These calculated values have been blurred a little, so none is exact.

Approximate r2SCAN+rVV10 with HSE06 band edges puts the Schottky barrier Φp for a TiRe(100) [Pm3̄m]/RuGe(100) [P2₁3] stack (remark: this method failed a lab check: a barrier's change between two metals on one substrate) at 0.17 eV.
The Schottky barrier Φn for a cobalt(111) [Fm3̄m]/GST(0001) [P3̄m1] stack (remark: this method failed a lab check: a barrier's change between two metals on one substrate), according to approximate r2SCAN+rVV10 with HSE06 band edges, is 0.1 eV.
The conduction band offset ΔEc (positive if lower in K₀.₅Ag₀.₅SbO₃) for the KₓAg₁₋ₓSbO₃ (x = 0.5)/calcium stannate heterojunction on SrTiO₃(001) (remark: this method failed a lab check: barrier for electrons), according to approximate dielectric-dependent hybrid + SOC, is 2.76 eV.
The Schottky barrier Φp for the diamond(111)/scandium interface (remark: this method failed its lab check), according to approximate r2SCAN with HSE06 band edges, is about 1.25 eV.
We report the approximate HSE06 hybrid DFT (-/+) charge transition level below the CBM for Cl at the O position (Cl_{O}) in corundum (aluminum(III) oxide) (remark: the host may rearrange around Cl_O(-1)) as -0.03 eV.
The value we adopt for the approximate r2SCAN meta-GGA metastable (0/+) charge transition level above the VBM of a complex of C at the P position and C at the P position (C_{P}–C_{P}) in zinc-blende indium monophosphide (remark: the host may rearrange around C_P–C_P(0)) is 0.63 eV.
This section concerns migration of the Ru_{Ti}–V_{Ti} pair in C54 titanium disilicide, whose upper bound to the energy barrier for migration in three dimensions in approximate r2SCAN meta-GGA is 4.33 eV.
For a complex of an O vacancy and Ga at the Zr position (V_{O}–Ga_{Zr}) in baddeleyite (zirconium(IV) oxide), we find the approximate HSE06 hybrid DFT E_bind (neutral defects, positive = bound) to be about 3.36 eV.
Evaluating the work of adhesion W_adh for rigid separation for the ruthenium(0001)–ML tin disulfide interface (remark: the sheet didn't stay whole) with approximate r2SCAN+rVV10 gives about 6.15 J/m^2.
When a complex of a Si vacancy and As at the Si position (V_{Si}–As_{Si}) in zinc-blende Si₀.₅Ge₀.₅ (F4̄3m, No. 216, chemically ordered alloy) (remark: As_Si–v_Si(-2) can rearrange into a lower defect; As_Si–v_Si(-3) can rearrange into a lower defect) is treated with approximate r2SCAN meta-GGA, the (3-/2-) charge transition level above the VBM is about 0.8 eV.
According to approximate HSE06 hybrid DFT, the E_bind (p-type limit, EF = Ev, positive = bound) for a complex of a Zn vacancy and W at the In position (V_{Zn}–W_{In}) in indium gallium zinc oxide (InGaZnO₄) (P2/m, No. 10, chemically ordered alloy) (remark: W_In(+3) may not be converged; the host may rearrange around v_Zn(+1); a lower state of v_Zn(+1) may be missing) equals -1.3 eV.
Turning to the Mn impurity in W at T = 400 K, the approximate r2SCAN meta-GGA lowest site segregation energy ΔE_seg amounts to about -1.2 eV.
